To the reader: each result here is what a machine-learned model estimates the named functional would give, not a calculation or measurement. Some random noise has been added.

At the ML-r2SCAN+rVV10 level, the relaxed work of separation (cost per unit area of detaching the film, with the impurity on the more favourable face) for the Pt (111)-on-Pt-terminated delafossite-type PtCoO₂ (0001) interface carrying F at 2.1 atoms per nm² (remark: this method has passed no lab check, and failed one on pairs that react) is about 3.6 J/m².
The Eb for neutral pair from neutral constituents (positive if bound) for a defect pair of a substitutional Zr dopant and a substitutional Zn dopant (Zr_{Si}–Zn_{Si}) in Si, according to ML-HSE06 hybrid DFT, is about 1.47 eV.
ML-r2SCAN meta-GGA energy of segregation (dopant at the optimal interface site minus dopant in the semiconductor) for an interface between Al₂O₃ and Si (100) containing an interstitial Mo atom (remark: an idealized interface; a learned potential made the glass): 0.0 eV.
Next is the Ga-N pair (Ga(Si)–N(Ge)) in zinc-blende Si0.5Ge0.5 (an ordered alloy), where ML-HSE06 hybrid DFT puts the pairing energy (positive if bound) for neutral pair from neutral constituents at 2.1 eV.
For Au (111) deposited over S at a coverage of 0.45 ML on FeSi-type CoSi (110) (remark: not checked against measurements), ML-r2SCAN meta-GGA gives the work of separation as 0.6 J/m².
Result for Co_i–W_Si in Si-I, ML-HSE06 hybrid DFT level, pairing energy for neutral defects (positive = bound): 1.7 eV.
[ML-HSE06 hybrid DFT] The binding energy (positive if they attract) (between neutral defects) for a bromine dopant on an arsenic site complexed with a chromium dopant on a boron site in cubic boron monoarsenide (F-43m) is about 0.90 eV.
ML-HSE06 hybrid DFT | the Au-P pair (Au_i–P_O) in alpha-quartz SiO2 | association energy (positive = bound) for neutral pair from neutral constituents | about 1.84 eV
At the ML-r2SCAN meta-GGA level, the dopant segregation energy (positive if the dopant prefers the semiconductor interior to every interface site) for one Te atom in place of a host Si atom sitting between the MgIn film and the Si (100) surface (remark: an idealized interface) is about -2.11 eV.
The ML-r2SCAN+rVV10 value of the work of adhesion (energy per area to part the interface into relaxed surfaces, leaving the impurity where the energy is lower) for the Pb (111)/molybdenum disilicide-type MoSi₂ (001) interface with 1.3e15 atoms/cm² of H (remark: this method has passed no lab check, and failed one on pairs that react) is 0.44 J/m².
[ML-r2SCAN meta-GGA] The film-substrate work of separation (including relaxation, with the impurity remaining on the surface where it is more stable) for a film of W (110) on CuAl2-type Ta₂B (101) with Mn at a dose of 1.0e15 cm^-2 at the interface (remark: not checked against measurements) is 5.17 J/m².
The pairing energy for neutral defects (positive means attraction) obtained with ML-HSE06 hybrid DFT for the complex formed by a substitutional Fe impurity at the Si site and a substitutional In impurity at the Ge site in zinc-blende SiGe (alloy in an ordered configuration) is 0.3 eV.
What does ML-r2SCAN meta-GGA give for the segregation energy (best interface site versus semiconductor bulk, negative values favour pile-up) of an extra Mo atom between lattice sites where W (bcc) meets Si (111) (remark: an idealized interface)? -2.6 eV.
